Surrogate-model predictions

| Formula | Functional | Remark | Interfacial work of separation [J/m2] |
|---|---|---|---|
| cubic Pr₂O₃ (110) with an orthorhombic CaZrO₃ (001) overlayer | surrogate r2SCAN+rVV10 | - | 1.5 |
| R-3m Bi2Te2S(0001) on P-62m CaAgAs(10-10) | surrogate r2SCAN+rVV10 | - | 0.7 |
| trigonal Ta₂C (0001) with a L12 HfIr₃ (110) overlayer | surrogate r2SCAN+rVV10 | - | 6.7 |
| Rh (111) on top of KMgF₃ (110) (cubic perovskite type) | surrogate r2SCAN+rVV10 | this method failed a lab check: a work of adhesion's change between two substrates | 0.5 |
| cubic LaSe (100) with a tetragonal ZrSiS (001) overlayer | surrogate r2SCAN+rVV10 | - | 1.1 |
| Fd-3m ZrMo2(100) on Pnma SrRuO3(010) | surrogate r2SCAN+rVV10 | - | 5.5 |
| cubic OsSi (100) with a cubic YN (100) overlayer | surrogate r2SCAN+rVV10 | - | 2.9 |
| monoclinic Ni₅Ge₃ (100) with a cubic SrMg (100) overlayer | surrogate r2SCAN+rVV10 | - | 2.7 |
| half-Heusler ZrCoBi (110) with a sulvanite-type Cu₃TaTe₄ (110) overlayer | surrogate r2SCAN+rVV10 | - | 1.2 |
| cubic GaP (110) with a cubic Pd₃Sn (110) overlayer | surrogate r2SCAN+rVV10 | this method failed a lab check: work of separation | 2.3 |
| orthorhombic ZrSi (010) with an orthorhombic RuB₂ (110) overlayer | surrogate r2SCAN+rVV10 | - | 3.4 |
| cubic InP (111)B with a L12 Ni₃Si (111) overlayer | surrogate r2SCAN+rVV10 | this method failed a lab check: work of separation | 2.3 |
| α-Al (110) with a tetragonal TiAlN₂ (001) [rock salt (100)] overlayer | surrogate r2SCAN+rVV10 | - | 1.5 |
| fcc Cu (100) with a trigonal Sc₂C (0001) overlayer | surrogate r2SCAN+rVV10 | - | 3.2 |
| trigonal SrZn₂As₂ (10-11) with a Mn5Si3-type Y₅Si₃ (10-10) overlayer | surrogate r2SCAN+rVV10 | this method failed a lab check: work of separation | 1.7 |
| Fd-3m PrPt2(110) on Pm-3m RbAu(110) | surrogate r2SCAN+rVV10 | this method failed a lab check: work of separation | 1.4 |